We used a machine-learned model to estimate what the named method would give for every value below; these are not calculations or measurements. Some random noise has been added.

What does ML-HSE give for the complex binding energy for neutral defects (> 0 is attractive) of Zn on Al's site next to interstitial vanadium in theta-Al2O3 (C2/m)? 6.0 eV.
Note that the ML-HSE binding energy (positive = bound) for neutral defects for a carbon–antimony defect pair (C_As–Sb_B) in cubic BAs (F4̄3m, no. 216) is 3.2 eV.
[ML-HSE] The E_bind (neutral pair from neutral constituents, > 0 is attractive) for a pair made of a Fe dopant on a Hf site and the B interstitial in monoclinic HfO2 is about 6.63 eV.
Within ML-HSE, the binding energy (positive if they attract) (between neutral defects) for Br substituting for As adjacent to H substituting for As in cubic boron arsenide comes to 1.8 eV.
Q: What is the ML-HSE E_b for neutral pair from neutral constituents (energy cost of separating the pair) for a defect pair of sodium in an interstitial position and sodium on the calcium site in cubic calcium difluoride? A: about 7.4 eV.
At the ML-HSE level, the complex binding energy (energy cost of separating the pair) for neutral defects for the cobalt-tin pair (CoC–SnC) in cubic diamond (C) is 2.37 eV.
Checked the ML-HSE binding energy (positive if they attract) (between neutral defects) for Te on S's site next to interstitial Ni in 2H-MoS2 (P63/mmc) and got 0.4 eV.
The entry for a substitutional Si impurity at the O site next to a Ni interstitial in antiferrodistortive SrTiO3 records the ML-HSE E_bind for neutral defects (positive means attraction) as 2.5 eV.
For the complex formed by a carbon-on-oxygen substitution and a copper interstitial in rutile GeO2 (P4_2/mnm, #136), ML-HSE gives the complex binding energy for neutral pair from neutral constituents (positive = bound) as 2.6 eV.
In the ML-HSE description of a defect pair of Au substituting for Si and a Nb interstitial defect (Au_{Si}–Nb_{i}) in alpha-quartz silica (P3221), the pair binding energy (energy released on pairing) for neutral pair from neutral constituents is 10.3 eV.
For the binding energy E$_b$ for neutral pair from neutral constituents (energy released on pairing) of Li on Si's site next to Sb on Zr's site in ZrSiO4 (I41/amd), ML-HSE yields 5.9 eV.
The binding energy (positive if they attract) (between neutral defects) for interstitial N next to interstitial Ru in anatase TiO2 (I41/amd), according to ML-HSE, is about 3.6 eV.
ML-HSE | the H–Nb complex ($\mathrm{H_{S}}$–$\mathrm{Nb_{W}}$) in 2H-tungsten disulfide | E$_b$ (positive means attraction) for neutral pair from neutral constituents | 0.8 eV
The ML-HSE data give the binding energy for neutral pair from neutral constituents (positive = bound) for the B–Ru complex (B_i–Ru_i) in 2H-WSe2 as 1.2 eV.
For the Sc–Ti complex (Sc_In–Ti_i) in CuAu-I ordered In0.5Ga0.5As (P-4m2, tetragonal, modeled as an ordered alloy), ML-HSE gives the binding energy of the complex for neutral defects (energy cost of separating the pair) as about 0.4 eV.
